Neural-network predictions for known or invented materials:

ML-r²SCAN+rVV10 predicts that the SrGa4(112)/KMgH3(110) interface (remark: this method failed a lab check) has an ideal work of separation of 0.9 J/m².
ML-r²SCAN+rVV10 predicts that the ErAs(100)/Si(100) interface, fit 3 (remark: this method failed a lab check) has an ideal work of separation of 1.3 J/m².
ML-r²SCAN+rVV10 predicts that the Cu(111)/Nb3Te(111) interface (remark: this method failed a lab check) has an ideal work of separation of 3.2 J/m².
ML-r²SCAN+rVV10 predicts that Fm-3m Co(100) on Fd-3m ZnGa2O4(100) (remark: this method failed a lab check) has an ideal work of separation of 2.2 J/m².